Properties predicted by machine learning for known or invented materials (not calculations)

ML-r²SCAN gives the (311) facet of Mg2PtAu (P4/mmm) a work function of 4.0 eV.

ML-r2SCAN+rVV10 predicts that amorphous Nb18.8B13.6O67.5 (remark: a learned potential made the glass) has a density of 3.5 g/cm³.

ML-r2SCAN+rVV10, quasi-harmonic to first order gives Li2MgMo2Si3N8 (P21/m) a mean linear thermal expansion at 300 K by r2SCAN of 6 10⁻⁶/K.

ML-r²SCAN gives Ce3CoC4 (Immm) a mean linear thermal expansion at 300 K of 8 ppm/K.

ML-HSE predicts that BaTi11O20 (P-1) has a formation energy of -3.2 eV per atom.

an ML model of a dielectric-dependent hybrid+SOC gives the BaHf0.25Ti0.75O3–CaSnO3 heterointerface grown on KTaO3(001) (remark: this method failed a lab check) a hole barrier from the first layer into the second of 0.8 eV.

ML-r²SCAN gives YBiO2Se (P21/m) a mean lattice thermal conductivity with one isotope of each element at 300 K by the Boltzmann equation in r2SCAN of 4 W/(m K).

ML-r²SCAN predicts that a dilute Mo impurity in Nb has a heat of solution from its element of -0.3 eV.

ML-r2SCAN+rVV10 predicts that amorphous Hf29.4Lu7.9Zr2.4O30.2N30.2 (remark: a learned potential made the glass) has a density of 9.7 g/cm³.

ML-GGA-PBEsol predicts that the (101) surface of LuCr2Bi4 (I4/mmm) has a surface energy of 0.6 J/m².

ML-HSE gives amorphous Sb88Sc12 oxide (remark: a learned potential made the glass) an estimated gap with tail states of 3.5 eV.

ML-HSE predicts that a bromine dopant on a sulfur site in TiS3 (P-1) (remark: further charges may be stable) has a transition level above valence band (+1/0) of 0.9 eV.

ML-r2SCAN+U gives SrCuCoI6 (C2) (remark: without LO-TO splitting) a highest zone-center phonon frequency of 180 cm⁻¹.

ML-r2SCAN+rVV10 predicts that amorphous Ga51Zn49 oxide (remark: a learned potential made the glass) has a Young's modulus of 98 GPa.

ML-GGA-PBEsol gives Ti2V8RhC8 (C2/m) a shear modulus of 154 GPa.

ML-r²SCAN gives the (162) facet of Ag2GaSbS4 (Pmn21) a surface energy of 0.3 J/m².

ML-r2SCAN+rVV10 with HSE06 band edges gives the VN (100)/1L-WS2 contact (remark: this method failed a lab check) an electron barrier of 0.3 eV.

ML-HSE gives P3S22N9F2 (I4/mmm) an estimated band gap of 2.9 eV.

an ML model of a calculation of effective masses (r2SCAN on HSE06's structure, without spin-orbit coupling) gives Ag2SiO3 (P21/c) a mean hole mass of 4 mₑ.

ML-r2SCAN+rVV10 predicts that MgSiN2 (010) grown on BiOBr (001) (remark: this method failed a lab check) has a work of separation of 0.3 J/m².

ML-r2SCAN+D3 gives amorphous antimony-tellurium-selenium (14 at.% Sb, 46 at.% Te and 40 at.% Se) (remark: a learned potential made the glass) an estimated gap without tail states of 1.0 eV.

ML-HSE gives Sb3AsS4Br3Cl (P1) an estimated band gap of 2.5 eV.

ML-r2SCAN+rVV10 with HSE06 band edges gives P-6m2 GaSe(0001) on R-3 Zn2SiO4(12-3-1), fit 2 a valence offset (film less substrate) of 2.3 eV.

ML-HSE predicts that BiInO3 (Pna21) has a formation energy of -1.4 eV per atom.

ML-r2SCAN+rVV10 with HSE06 band edges gives a zirconium-on-thallium antisite in Tl4ZrS4 (P-421c) (remark: further charges may be stable) a transition level above valence band (0/-1) of 2.2 eV.

ML-r2SCAN+rVV10 predicts that the (100) facet of Na2ZnSnTeSe3 (Cm) has a surface energy of 0.4 J/m².

ML-HSE gives BI3 (P63/m) an estimated band gap of 3.5 eV.

ML-r2SCAN+rVV10 gives Pa-3 MgTe2(110) on P63/mmc AlTi4N3(0001) (remark: this method failed a lab check) a work of separation of 2.9 J/m².

ML-r2SCAN+rVV10 gives Pm-3m MgAg(110) on P-6m2 MoP(10-10) (remark: this method failed a lab check) a work of separation of 2.1 J/m².

ML-r²SCAN gives SrMg4Cd2Ga (I4/mcm) a shear modulus of 23 GPa.

ML-RPBE predicts that the (112) surface of Sr5ZnIn4 (P4/mmm) has an adsorption energy of Cl by RPBE of -2.4 eV.

ML-r2SCAN+rVV10 gives I4/mcm Ni2B(101) on Pnna GeAsSe(001) (remark: this method failed a lab check) a work of separation of 1.6 J/m².